Estimates, from a fitted model

# ML-estimated specific electrical resistance [microhm-centimetres]; ML-estimated enthalpy of formation [eV per atom]
Cr0.08V0.92C | 93 -0.49
Co0.83Ni0.17C12 | 38.2 0.21
Zr3GeC2 | 36.1 -1.02
CeRh3P2 | 102 -1.09
TiB12 | 22.8 -0.23
HfAsPd12SeS3 | 120 -0.44
tetragonal EuMnAsO [#129] | 942 -1.85
TaHfTiNbC4 | 53 -0.93